A fitted model's guesses:

With ML-RPBE, we obtain for a (101̄0) slab of MoTeSe in P6₃mc a *OH adsorption energy ΔE from RPBE of -0.28 eV.
Calculations on a (001) slab of Ti₄TaBi in P1̄ with ML-RPBE yield a *CO adsorption energy ΔE from RPBE of -2.91 eV.